| Formula | Symmetry | Theory | Result |
|---|---|---|---|
| Nd4Nb3Mo2W | Fm-3m | ML-r2SCAN meta-GGA | hydrostatic bulk modulus 99 GPa |
| Zr6Sc3CoSn4 | Cmcm, #63 | ML-r2SCAN+rVV10 | magnetisation 0.029 T |